Approximate values from a learned model

We ran an ML model of a dielectric-dependent hybrid + spin-orbit coupling on the PbHf0.25Ti0.75O3–Y0.5Bi0.5ScO3 heterointerface, strained to BaHf0.25Ti0.75O3 (001) (remark: this method failed a lab check) and found that its hole barrier from PbHf0.25Ti0.75O3 into Y0.5Bi0.5ScO3 is 0.06 eV. When the Ba0.5Sr0.5TiO3–BiScO3 heterointerface, strained to Ba0.5Ca0.5TiO3 (001) is calculated with an ML model of a dielectric-dependent hybrid + spin-orbit coupling (remark: this method failed a lab check), the hole barrier from Ba0.5Sr0.5TiO3 into BiScO3 is -0.76 eV. When PbTiO3/K0.5Na0.5NbO3 on NaNbO3(001) is calculated with an ML model of a dielectric-dependent hybrid + spin-orbit coupling (remark: this method failed a lab check), the hole barrier from PbTiO3 into K0.5Na0.5NbO3 is 1.25 eV. We ran an ML model of a dielectric-dependent hybrid + spin-orbit coupling on the BiAl0.75Sc0.25O3–Ba0.5Sr0.5Zr0.25Ti0.75O3 heterointerface, strained to Ba0.5Pb0.5TiO3 (001) (remark: this method failed a lab check) and found that its hole barrier from BiAl0.75Sc0.25O3 into Ba0.5Sr0.5Zr0.25Ti0.75O3 is 0.67 eV. We ran an ML model of a dielectric-dependent hybrid + spin-orbit coupling on the KNbO3–KTa0.25Nb0.75O3 heterointerface, strained to SrTiO3 (001) (remark: this method failed a lab check) and found that its hole barrier from KNbO3 into KTa0.25Nb0.75O3 is 0.05 eV. We ran an ML model of a dielectric-dependent hybrid + spin-orbit coupling on LaIn0.25Lu0.75O3/La0.5Bi0.5ScO3 on BaSn0.5Ge0.5O3(001) (remark: this method failed a lab check) and found that its hole barrier from LaIn0.25Lu0.75O3 into La0.5Bi0.5ScO3 is -0.36 eV. When the PbZrO3–Ba0.5Pb0.5SnO3 heterointerface, strained to CaZr0.5Ge0.5O3 (001) is calculated with an ML model of a dielectric-dependent hybrid + spin-orbit coupling (remark: this method failed a lab check), the hole barrier from PbZrO3 into Ba0.5Pb0.5SnO3 is 0.90 eV. We ran an ML model of a dielectric-dependent hybrid + spin-orbit coupling on the β-(In0.25Ga0.75)2O3–β-(Al0.375Ga0.625)2O3 heterointerface, strained to β-Ga2O3 (−201) (remark: this method failed a lab check) and found that its hole barrier from β-In0.5Ga1.5O3 into β-Al0.75Ga1.25O3 is 0.41 eV. We ran an ML model of a dielectric-dependent hybrid + spin-orbit coupling on the PbTiO3–Sr0.5Pb0.5ZrO3 heterointerface, strained to FeInO3 (001) (remark: this method failed a lab check) and found that its hole barrier from PbTiO3 into Sr0.5Pb0.5ZrO3 is 0.10 eV. When the β-(Al0.75In0.25)2O3–β-(Al0.25Ga0.75)2O3 heterointerface, strained to β-Al1.25Ga0.75O3 (−201) is calculated with an ML model of a dielectric-dependent hybrid + spin-orbit coupling (remark: this method failed a lab check), the hole barrier from β-Al1.5In0.5O3 into β-Al0.5Ga1.5O3 is 0.07 eV. When the β-(Al0.625Ga0.375)2O3–β-Al0.25In0.25Ga1.5O3 heterointerface, strained to β-Al0.5Ga1.5O3 (001) is calculated with an ML model of a dielectric-dependent hybrid + spin-orbit coupling (remark: this method failed a lab check), the hole barrier from β-Al1.25Ga0.75O3 into β-Al0.25In0.25Ga1.5O3 is -0.24 eV. When the Ca0.5Pb0.5HfO3–PbHf0.5Ti0.5O3 heterointerface, strained to SrTiO3 (001) is calculated with an ML model of a dielectric-dependent hybrid + spin-orbit coupling (remark: this method failed a lab check), the hole barrier from Ca0.5Pb0.5HfO3 into PbHf0.5Ti0.5O3 is 0.20 eV. When the AgNbO3–BaSnO3 heterointerface, strained to LaSc0.25In0.75O3 (001) is calculated with an ML model of a dielectric-dependent hybrid + spin-orbit coupling (remark: this method failed a lab check), the hole barrier from AgNbO3 into BaSnO3 is 1.10 eV. When β-Al0.5In0.25Ga1.25O3/β-Al0.75In0.25GaO3 on β-AlGaO3(001) is calculated with an ML model of a dielectric-dependent hybrid + spin-orbit coupling (remark: this method failed a lab check), the hole barrier from β-Al0.5In0.25Ga1.25O3 into β-Al0.75In0.25GaO3 is 0.10 eV. When the SrHfO3–PbHfO3 heterointerface, strained to SrTiO3 (001) is calculated with an ML model of a dielectric-dependent hybrid + spin-orbit coupling (remark: this method failed a lab check), the hole barrier from SrHfO3 into PbHfO3 is -1.19 eV. We ran an ML model of a dielectric-dependent hybrid + spin-orbit coupling on the SrHf0.5Ti0.5O3–PbTiO3 heterointerface, strained to SrHfO3 (001) (remark: this method failed a lab check) and found that its hole barrier from SrHf0.5Ti0.5O3 into PbTiO3 is -1.22 eV. When LaScO3/KTaO3 on SrSnO3(001) is calculated with an ML model of a dielectric-dependent hybrid + spin-orbit coupling (remark: this method failed a lab check), the hole barrier from LaScO3 into KTaO3 is -0.04 eV. When the KTa0.25Nb0.75O3–SrSn0.25Ti0.75O3 heterointerface, strained to BiInO3 (001) is calculated with an ML model of a dielectric-dependent hybrid + spin-orbit coupling (remark: this method failed a lab check), the hole barrier from KTa0.25Nb0.75O3 into SrSn0.25Ti0.75O3 is 0.13 eV. We ran an ML model of a dielectric-dependent hybrid + spin-orbit coupling on the SrZr0.5Ti0.5O3–KNb0.5Sb0.5O3 heterointerface, strained to SrTiO3 (001) (remark: this method failed a lab check) and found that its hole barrier from SrZr0.5Ti0.5O3 into KNb0.5Sb0.5O3 is 0.36 eV. When Ca0.5Pb0.5SnO3/KTaO3 on BiSc0.25In0.75O3(001) is calculated with an ML model of a dielectric-dependent hybrid + spin-orbit coupling (remark: this method failed a lab check), the hole barrier from Ca0.5Pb0.5SnO3 into KTaO3 is 0.53 eV. We ran an ML model of a dielectric-dependent hybrid + spin-orbit coupling on the La0.5Bi0.5InO3–CaTiO3 heterointerface, strained to PrScO3 (001) (remark: this method failed a lab check) and found that its hole barrier from La0.5Bi0.5InO3 into CaTiO3 is 0.54 eV. We ran an ML model of a dielectric-dependent hybrid + spin-orbit coupling on the PbTiO3–KNb0.75Sb0.25O3 heterointerface, strained to Ba0.5Pb0.5SnO3 (001) (remark: this method failed a lab check) and found that its hole barrier from PbTiO3 into KNb0.75Sb0.25O3 is 0.96 eV. We ran an ML model of a dielectric-dependent hybrid + spin-orbit coupling on the β-(In0.125Ga0.875)2O3–β-Al0.75In0.5Ga0.75O3 heterointerface, strained to β-Al1.25In0.25Ga0.5O3 (001) (remark: this method failed a lab check) and found that its hole barrier from β-In0.25Ga1.75O3 into β-Al0.75In0.5Ga0.75O3 is -0.12 eV. We ran an ML model of a dielectric-dependent hybrid + spin-orbit coupling on the SrZrO3–AgNbO3 heterointerface, strained to LaScO3 (001) (remark: this method failed a lab check) and found that its hole barrier from SrZrO3 into AgNbO3 is -1.31 eV. We ran an ML model of a dielectric-dependent hybrid + spin-orbit coupling on the LaScO3–YInO3 heterointerface, strained to LaGa0.5Sc0.5O3 (001) (remark: this method failed a lab check) and found that its hole barrier from LaScO3 into YInO3 is -0.13 eV. We ran an ML model of a dielectric-dependent hybrid + spin-orbit coupling on the KTa0.75Nb0.25O3–La0.5Bi0.5InO3 heterointerface, strained to BaSnO3 (001) (remark: this method failed a lab check) and found that its hole barrier from KTa0.75Nb0.25O3 into La0.5Bi0.5InO3 is -0.45 eV. When the CaSnO3–Sr0.5Pb0.5HfO3 heterointerface, strained to SrZrO3 (001) is calculated with an ML model of a dielectric-dependent hybrid + spin-orbit coupling (remark: this method failed a lab check), the hole barrier from CaSnO3 into Sr0.5Pb0.5HfO3 is -1.40 eV. When Ba0.5Pb0.5TiO3/KTa0.5Sb0.5O3 on AgNbO3(001) is calculated with an ML model of a dielectric-dependent hybrid + spin-orbit coupling (remark: this method failed a lab check), the hole barrier from Ba0.5Pb0.5TiO3 into KTa0.5Sb0.5O3 is 1.49 eV. When the KTa0.5Sb0.5O3–SrSnO3 heterointerface, strained to KTaO3 (001) is calculated with an ML model of a dielectric-dependent hybrid + spin-orbit coupling (remark: this method failed a lab check), the hole barrier from KTa0.5Sb0.5O3 into SrSnO3 is 0.11 eV. We ran an ML model of a dielectric-dependent hybrid + spin-orbit coupling on β-In0.25Ga1.75O3/β-Al1.25In0.25Ga0.5O3 on β-Al0.25Ga1.75O3(010) (remark: this method failed a lab check) and found that its hole barrier from β-In0.25Ga1.75O3 into β-Al1.25In0.25Ga0.5O3 is 0.11 eV. We ran an ML model of a dielectric-dependent hybrid + spin-orbit coupling on the β-Ga2O3–β-(Al0.75Ga0.25)2O3 heterointerface, strained to β-Ga2O3 (010) (remark: this method failed a lab check) and found that its hole barrier from β-Ga2O3 into β-Al1.5Ga0.5O3 is 0.13 eV. When the BaHf0.25Ti0.75O3–KNbO3 heterointerface, strained to Sr0.5Pb0.5Hf0.75Sn0.25O3 (001) is calculated with an ML model of a dielectric-dependent hybrid + spin-orbit coupling (remark: this method failed a lab check), the hole barrier from BaHf0.25Ti0.75O3 into KNbO3 is -0.14 eV.